Neural-network predictions for materials that may not exist:

We ran ML-r2SCAN+rVV10 on a learned potential's paths on Ba migration by the vacancy mechanism in Ba5PdAu (C2/c) (path: the easiest) and found that its migration energy is 0.5 eV.
When barium vacancy diffusion in Ba2 O5 Y2 (P2<sub>1</sub>/c) (ion charge: 2, path: the easiest) is calculated with ML-HSE06 on a learned potential's paths, the migration energy is 1.0 eV.
We ran ML-r2SCAN on a learned potential's paths on interstitial oxygen diffusion in Ca2 Cd1 Mg1 O4 (P4/mmm) (ion charge: -2, path: the easiest) and found that its migration energy is 0.8 eV.
We ran ML-r2SCAN on a learned potential's paths on Ir migration by the vacancy mechanism in MnIr5 (Cmmm) (path: the easiest) and found that its migration energy is 2.4 eV.
We ran ML-r2SCAN on a learned potential's paths on aluminum vacancy diffusion in Al3 Gd1 Ni1 (I4mm) (path: the easiest) and found that its migration energy is 0.7 eV.
We ran ML-r2SCAN on a learned potential's paths on yttrium vacancy diffusion in Al1 O3 Y1 (Pm-3m) (ion charge: 3, path: the easiest) and found that its migration energy is 3.7 eV.
When interstitial lead diffusion in Ga3 Ge2 O14 Pb3 Sb1 (P321) (ion charge: 2, path: the easiest) is calculated with ML-HSE06 on a learned potential's paths, the migration energy is 0.3 eV.
When oxygen vacancy diffusion in In1 O3 Rh1 (C222) (ion charge: -2, path: the easiest) is calculated with ML-r2SCAN on a learned potential's paths, the migration energy is 1.4 eV.
We ran ML-r2SCAN on a learned potential's paths on silver vacancy diffusion in Ag4 F4 Ra1 Se2 Sr3 Te2 (P2<sub>1</sub>) (ion charge: 1, path: the easiest) and found that its migration energy is 0.2 eV.
We ran ML-r2SCAN+rVV10 on a learned potential's paths on bismuth vacancy diffusion in Bi2 Mg1 Pd1 (Pmn2<sub>1</sub>) (path: the easiest) and found that its migration energy is 0.6 eV.
We ran ML-HSE06 on a learned potential's paths on O migration by the vacancy mechanism in ZrSn3O8 (Immm) (charge: -2, path: the easiest) and found that its migration energy is 1.3 eV.
We ran ML-HSE06 on a learned potential's paths on nitrogen vacancy diffusion in Al7 In1 N8 (Pm) (ion charge: -3, path: the easiest) and found that its migration energy is 2.7 eV.
When fluorine vacancy diffusion in F1 Ra5 Sb3 (I4/mcm) (ion charge: -1, path: the easiest) is calculated with ML-r2SCAN+rVV10 on a learned potential's paths, the migration energy is 2.1 eV.
We ran ML-HSE06 on a learned potential's paths on interstitial oxygen diffusion in Ge2 O5 W1 (P2<sub>1</sub>) (path: the easiest) and found that its migration energy is 0.8 eV.
When Li migration by the vacancy mechanism in LiInS2 (P-4m2) (charge: 1, path: the easiest) is calculated with ML-HSE06 on a learned potential's paths, the migration energy is 0.9 eV.
When magnesium vacancy diffusion in As1 Mg1 Mn1 O5 (P2<sub>1</sub>2<sub>1</sub>2<sub>1</sub>) (ion charge: 2, path: the easiest) is calculated with ML-r2SCAN on a learned potential's paths, the migration energy is 1.3 eV.
When Ag migration by the vacancy mechanism in AlAgSnGeSe6 (I-4) (charge: 1, path: the easiest) is calculated with ML-r2SCAN on a learned potential's paths, the migration energy is 0.9 eV.
When gold vacancy diffusion in Au11 Mn4 (Amm2) (path: the easiest) is calculated with ML-r2SCAN on a learned potential's paths, the migration energy is 0.5 eV.
We ran ML-r2SCAN on a learned potential's paths on scandium vacancy diffusion in B1 C1 Sc1 (Cmcm) (path: the easiest) and found that its migration energy is 2.7 eV.
When calcium vacancy diffusion in Ca4 Si1 Te2 (P-3m1) (ion charge: 1, path: the easiest) is calculated with ML-r2SCAN on a learned potential's paths, the migration energy is 0.7 eV.
When nitrogen vacancy diffusion in N10 V2 W7 (P4/mbm) (path: the easiest) is calculated with ML-r2SCAN on a learned potential's paths, the migration energy is 2.8 eV.
When F migration by the interstitial mechanism in LiGeO2F (P21/m) (charge: -1, path: the easiest) is calculated with ML-HSE06 on a learned potential's paths, the migration energy is 0.3 eV.
When cobalt vacancy diffusion in Co-åkermanite (Ca<sub>2</sub>CoSi<sub>2</sub>O<sub>7</sub>) (ion charge: 2, path: the easiest) is calculated with ML-r2SCAN on a learned potential's paths, the migration energy is 1.1 eV.
We ran ML-r2SCAN on a learned potential's paths on O migration by the vacancy mechanism in Ni3Ta7O20 (P2/c) (path: the easiest) and found that its migration energy is 1.3 eV.
We ran ML-HSE06 on a learned potential's paths on oxygen vacancy diffusion in O3 Tb2 (Pbcn) (ion charge: -2, path: the easiest) and found that its migration energy is 0.7 eV.
When silver vacancy diffusion in Ag2 F2 S1 Sr2 Te1 (P4mm) (ion charge: 1, path: the easiest) is calculated with ML-HSE06 on a learned potential's paths, the migration energy is 0.0 eV.
When interstitial aluminum diffusion in Ag1 Al2 Cl8 K1 (R-3) (ion charge: 1, path: the easiest) is calculated with ML-r2SCAN+rVV10 on a learned potential's paths, the migration energy is 0.9 eV.
We ran ML-r2SCAN on a learned potential's paths on interstitial barium diffusion in Ba6 O8 Zr1 (Fm-3m) (ion charge: 2, path: the easiest) and found that its migration energy is 1.8 eV.
We ran ML-r2SCAN on a learned potential's paths on O migration by the vacancy mechanism in Zn2PbO4 (Imma) (charge: -2, path: the easiest) and found that its migration energy is 0.9 eV.
We ran ML-r2SCAN+rVV10 on a learned potential's paths on interstitial selenium diffusion in S3 Se1 Zn4 (P-43m) (path: the easiest) and found that its migration energy is 0.5 eV.
We ran ML-r2SCAN on a learned potential's paths on Ca migration by the vacancy mechanism in CaNi5Si2 (I4/mmm) (path: the easiest) and found that its migration energy is 0.9 eV.
We ran ML-r2SCAN on a learned potential's paths on interstitial arsenic diffusion in Al1 As1 Si2 (I-42d) (path: the easiest) and found that its migration energy is 0.7 eV.